{"formula": "BaAc₂In₄CoS₈", "sg": "P2₁, #4", "xc": "ML-r2SCAN", "remark": "without LO-TO splitting", "highest phonon wavenumber at q = 0 (without LO–TO splitting) [1/cm]": 328}
{"formula": "La2Ag3Ni4Al", "sg": "P4mm", "xc": "ML-r2SCAN", "predicted bandgap energy [eV]": 0.00}
{"formula": "Cs₆Pb₃Br₈Cl₄", "sg": "Pnma, #62", "xc": "ML-r²SCAN+U+rVV10 and HSE06", "high-frequency dielectric constant ε_∞": 3.25}
{"formula": "HSbBr₄", "sg": "C2/c, #15", "xc": "ML-r²SCAN+rVV10", "hole effective mass [m_0]": 1.83}
{"formula": "Mo(110) on LiGaO2(100) (β-NaFeO2 structure)", "xc": "ML-r²SCAN+rVV10", "remark": "this method failed a lab check", "reversible work per unit area to separate the interface into two free surfaces [J/m^2]": 2.51}
{"formula": "Hf₂Ta₂CN₃", "sg": "Cmmm, #65", "xc": "ML-r2SCAN", "plasma frequency [eV]": 6.81}
{"formula": "amorphous Ge27Si33Se33S7", "xc": "ML-r2SCAN", "remark": "a learned potential made the glass", "static dielectric constant": 12.4}
{"formula": "non-crystalline B₀.₆₁Si₀.₃₉OxNy (N/(N+O) = 0.4)", "xc": "ML-r2SCAN", "remark": "a learned potential made the glass", "static dielectric constant": 4.50}
{"formula": "non-crystalline La₂O₃/Sc₂O₃-doped SiO₂ (11 mol% La₂O₃ and 5.2 mol% Sc₂O₃)", "xc": "ML-HSE06", "remark": "a learned potential made the glass", "predicted electronic gap counting tail states [eV]": 5.80}
{"formula": "ScIr2B2C", "sg": "I4/mmm", "case": "(114) surface", "xc": "ML-r2SCAN", "work function [eV]": 4.50}
{"formula": "TlGaSn7", "sg": "P-43m", "case": "(100) surface", "xc": "ML-RPBE", "RPBE adsorption energy of C [eV]": 4.14}
{"formula": "RbSi₆NiBP₈", "sg": "Cmc2₁, #36", "case": "carbon-for-phosphorus substitution (CP)", "xc": "ML-HSE06", "remark": "further charges may be stable", "trap level E_t − E_v (0/-1) [eV]": 0.40}
{"formula": "La₂BePtO₆", "sg": "Fm3̄m, #225", "xc": "ML-r2SCAN", "formation enthalpy [eV/atom]": -2.64}
{"formula": "junction between GaSb₀.₂₅As₀.₇₅ and InP₀.₅As₀.₅, coherently strained to (001)-oriented GaAs", "xc": "ML-HSE06 + spin-orbit coupling", "remark": "this method failed a lab check", "E_v(GaAs₀.₇₅Sb₀.₂₅) - E_v(InAs₀.₅P₀.₅) [eV]": 0.31}
{"formula": "C49 ZrSi₂ (021)/eulytite-type Bi₄Ge₃O₁₂ (110) contact", "xc": "ML-r²SCAN+rVV10 with HSE06 band edges", "remark": "this method failed a lab check", "n-type Schottky barrier height [eV]": 1.57}
{"formula": "junction between ZnSe and Cd₀.₆₈₇₅Hg₀.₃₁₂₅Se, coherently strained to (001)-oriented GaAs", "xc": "ML-HSE06 + spin-orbit coupling", "remark": "this method failed a lab check", "E_c(Hg₀.₃₁₂₅Cd₀.₆₈₇₅Se) - E_c(ZnSe) [eV]": -1.23}
{"formula": "VCr₄Sb", "sg": "F4̄3m, #216", "xc": "ML-r2SCAN", "formation enthalpy [eV/atom]": 0.26}
{"formula": "K₆Co₇F₂₅", "sg": "C2/c, #15", "xc": "ML-r²SCAN+U+rVV10", "remark": "without LO-TO splitting", "highest phonon wavenumber at q = 0 (without LO–TO splitting) [1/cm]": 608}
{"formula": "Lu₃Pt electrode on a-SiO₂", "xc": "ML-r2SCAN", "remark": "a learned potential made the glass; this method failed a lab check", "metal gate effective work function [eV]": 3.28}
{"formula": "Si₂OS₃", "sg": "R3̄, #148", "case": "oxygen vacancy migration, ion charge: -2, path: the easiest", "xc": "ML-r²SCAN on a learned potential's paths", "barrier height for migration [eV]": 1.20}
{"formula": "La3MgNi8", "sg": "R3m", "xc": "ML-r2SCAN", "bulk modulus B_0 [GPa]": 113}
{"formula": "Bi₃B₆Sb₃Te₅Se₁₈", "sg": "P4/mmm, #123", "xc": "ML-r²SCAN+rVV10", "formation enthalpy [eV/atom]": -0.21}
{"formula": "YBiS₃", "sg": "P2₁/m, #11", "xc": "ML-HSE06", "high-frequency dielectric constant ε_∞": 7.10}
{"formula": "CaHfO2F2", "sg": "Cmmm", "xc": "ML-r2SCAN", "predicted bandgap energy [eV]": 5.02}